Approximate values: calculated results with some random noise added.

With exchange and correlation described by approximate DFT-HSE06, the highest transition state energy for dopant hopping for diffusion of the N<sub>Se</sub>-V<sub>Se</sub> complex in zinc-blende ZnSe (q = +1) is 3.03 eV.
In the case of diffusion of the Sn<sub>In</sub>-V<sub>In</sub> complex in zinc-blende InP (q = -2), the highest transition state energy for dopant hopping from approximate DFT-HSE06 is 1.57 eV.
Estimated highest transition state energy for dopant hopping for diffusion of the Fe<sub>In</sub>-V<sub>In</sub> complex in bixbyite In<sub>2</sub>O<sub>3</sub> (q = -3, unpaired electrons: 5) (approximate DFT-r2SCAN): 1.90 eV.
With exchange and correlation described by approximate DFT-r2SCAN, the highest transition state energy for dopant hopping for Cu migration by the vacancy mechanism in Rh (Fm-3m, fcc, on Rh's site, paired with a vacancy of Rh) is 0.37 eV.
Next is Sc migration by the vacancy mechanism in CaF2 (Fm-3m, fluorite-type, on Ca's site, paired with a vacancy of Ca, charge -1), where approximate DFT-HSE06 puts the highest transition state energy for dopant hopping at 1.86 eV.
Q: What is the approximate DFT-r2SCAN highest transition state energy for dopant hopping for Mg migration by the vacancy mechanism in Al2O3 (C2/m, θ-phase, on Al's site, paired with a vacancy of Al, charge -4)? A: 2.0 eV.
Density functional theory with approximate DFT-HSE06 puts the highest transition state energy for dopant hopping for diffusion of the Sc<sub>Zn</sub>-V<sub>Zn</sub> complex in zinc-blende ZnTe (q = -1) at about 0.6 eV.
Going by approximate DFT-r2SCAN, the highest transition state energy for dopant hopping for diffusion of the Mg<sub>Ta</sub>-V<sub>Ta</sub> complex in WC-type TaN should be about 1.38 eV.
Result for diffusion of the Se<sub>P</sub>-V<sub>P</sub> complex in zinc-blende GaP (q = -2), approximate DFT-r2SCAN level, highest transition state energy for dopant hopping: 3.21 eV.
If approximate DFT-r2SCAN is used for diffusion of the C<sub>O</sub>-V<sub>O</sub> complex in rock-salt MgO (q = 0, unpaired electrons: 2) (remark: If the spin changes on the way, to 0 unpaired electrons, the barrier in r2SCAN could be as low as 3.45 eV; If the spin changes on the way, to 0 unpaired electrons, the barrier in HSE06 could be as low as 3.22 eV), the resulting highest transition state energy for dopant hopping is about 3.21 eV.
Our approximate DFT-r2SCAN estimate of the highest transition state energy for dopant hopping for diffusion of the Ca<sub>In</sub>-V<sub>In</sub> complex in zinc-blende InP (q = -4) (remark: The guest and the vacancy have formal charges of one sign, so they may repel, and be kept together only by the definition) is about 0.1 eV.
The predicted highest transition state energy for dopant hopping for diffusion of the F<sub>O</sub>-V<sub>O</sub> complex in corundum Al<sub>2</sub>O<sub>3</sub> (q = +1) (remark: At the highest saddle the closed shell isn't the lowest electronic state), using approximate DFT-r2SCAN, is 4.40 eV.
If approximate DFT-HSE06 is used for diffusion of the C<sub>O</sub>-V<sub>O</sub> complex in tetragonal SrTiO<sub>3</sub> (q = 0), the resulting highest transition state energy for dopant hopping is about 2.4 eV.
